Estimates, from a fitted model

# ML-estimated index of refraction; ML-estimated volume per atom V₀ [Å³ per atom]; ML-estimated formation enthalpy [eV atom⁻¹]
Rb6SbSe3Cl21: 1.89 28.7 -1.3
Co0.98Fe0.01Sn0.97Zr0.0376Ti0.0024Gd2O6: 2.08 12.39 -2.8
TbLuO3 (Pnma): 2.04 13.63 -3.9
TiGa6Ag14Se16S2: 2.79 23.9 -0.44
BaMgMo2O6: 0.995 11.96 -2.5
Hg2SiH2S5: 2.36 20.4 -0.39
Zn4TeO7: 1.95 11.23 -1.6
Na2H2SO5: 1.46 11.37 -1.7
SrCa6O16.85Se0.15P4: 1.67 12.99 -3.3
Sr6Mg7F26: 1.40 13.37 -4.0
Ti(WO4)2: 1.93 16.56 -2.5
Te(SnO2)2: 2.22 16.62 -1.5
NaRbSO4: 1.50 14.95 -2.1
Ba1.84La0.16FeSbO6: 2.16 13.72 -2.5
gallium metaphosphate (GaP3O9): 1.57 13.34 -2.4
Gd3Y4Sc3O15: 2.00 13.53 -3.9
In0.12Ga0.88As: 3.45 23.2 -0.39
SmInS3: 2.84 22.0 -1.5
Zr3Sn2(PbO3)5: 2.43 14.16 -2.3
Na12Sr3B4I2O14: 1.63 15.56 -2.3
Hg2AlSbF4: 2.20 18.01 -2.1
rubidium tetrathioarsenate (Rb3AsS4) (Pnma): 1.87 31.2 -1.1
Na0.8K0.2Li2AsO4: 1.59 11.83 -2.1
FeCu2NiO4: 2.93 10.80 -1.2
Rb6CuCl8: 1.54 32.0 -1.9
PbZr0.3Ge0.7O3: 2.21 14.93 -2.0
LiBe4SbO7: 1.77 8.39 -2.7
Zn2Bi2H2S5O21: 1.78 12.03 -1.5
Ba(AsO3)2: 1.77 13.83 -2.0
Er3HgGe2As5: 3.91 22.3 -0.78
CaBr2(H2O)2: 1.68 15.29 -1.5
SiPt2H2O5: 2.10 11.41 -1.3